Learned estimates of DFT results (not simulated directly).

| compound | symmetry | case | theory | result |
|---|---|---|---|---|
| hafnium lead carbide Hf3PbC | Cmcm, #63 | - | ML-r2SCAN | estimated band gap 0.00 eV |
| fcc magnesium metal | - | isolated W solute atom | ML-r2SCAN | heat of solution from its element 2.08 eV |